ML-r2SCAN gives the Ca₂Ag₂Cu₃Zn₁₂ (101̄4) surface (R3̄m, #166) a surface energy σ of 1.18 J/m^2.

an ML model of a dielectric-dependent hybrid + SOC predicts that the interface of β-(Al₀.₃₇₅Ga₀.₆₂₅)₂O₃ with β-Al₀.₇₅In₀.₂₅GaO₃, strained to β-Al₀.₂₅Ga₁.₇₅O₃ (010) (remark: this method failed a lab check) has a barrier height for electrons going from β-Al₀.₇₅Ga₁.₂₅O₃ to β-Al₀.₇₅In₀.₂₅GaO₃ of -0.28 eV.